## LiBi2VO6 (space group P-1), at a temperature of 300 K
ML-r2SCAN results
monoisotopic lattice thermal conductivity: 1.37 W/m-K

## ZnHfN2 (space group Pna21)
ML-r2SCAN+rVV10 results
mean κ_lat at 300 K with no phonon–isotope scattering (r2SCAN phonon BTE): 18.9 W/m-K

## BaAlSe3 (space group P21/c), temperature: 300
ML-r2SCAN results
mean κ_lat at 300 K with no phonon–isotope scattering (r2SCAN phonon BTE): 0.62 W/m-K

## RbBa2LaF8 (space group I4/mmm)
ML-r2SCAN results
mean κ_lat at 300 K with no phonon–isotope scattering (r2SCAN phonon BTE): 3.23 W/m-K

## SrTi4GeW2O15 (space group P-1), temperature: 300
ML-r2SCAN results
mean κ_lat at 300 K with no phonon–isotope scattering (r2SCAN phonon BTE): 3.5 W/m-K

## SrSc2Ge3O10 (space group P21/m), at a temperature of 300 K
ML-r2SCAN results
monoisotopic lattice thermal conductivity: 4.0 W/m-K

## Ba2Hf14Zn7O38 (space group R3)
ML-r2SCAN results
mean κ_lat at 300 K with no phonon–isotope scattering (r2SCAN phonon BTE): 2.51 W/m-K

## SrMgMo4O14 (space group P-1), at a temperature of 300 K
ML-r2SCAN results
monoisotopic lattice thermal conductivity: 0.96 W/m-K

## Sr3LaHfGa3O11 (space group P-1)
ML-r2SCAN results
mean κ_lat at 300 K with no phonon–isotope scattering (r2SCAN phonon BTE): 2.57 W/m-K

## CuGaO2 (space group P63/mmc), at a temperature of 300 K
ML-r2SCAN results
monoisotopic lattice thermal conductivity: 33 W/m-K

## Y2FeMoO6 (space group P21/c), at a temperature of 300 K
ML-r2SCAN+U results
monoisotopic lattice thermal conductivity: 4.5 W/m-K

## LiY8Cu7Te16 (space group Fdd2), at a temperature of 300 K
ML-r2SCAN+rVV10 results
monoisotopic lattice thermal conductivity: 1.15 W/m-K

## Li2AcLa3Ag2O8 (space group P-1), at 300 K
ML-r2SCAN results
monoisotopic lattice thermal conductivity: 2.41 W/m-K

## AgAlGeTe4 (space group I-4)
ML-r2SCAN+rVV10 results
mean κ_lat at 300 K with no phonon–isotope scattering (r2SCAN phonon BTE): 2.41 W/m-K

## Hf2Ga4HgSb4Se4 (space group P3m1)
ML-r2SCAN+rVV10 results
mean κ_lat at 300 K with no phonon–isotope scattering (r2SCAN phonon BTE): 3.5 W/m-K

## Ba2MgAs2 (space group Cmc21), at a temperature of 300 K
ML-r2SCAN+rVV10 results
monoisotopic lattice thermal conductivity: 2.21 W/m-K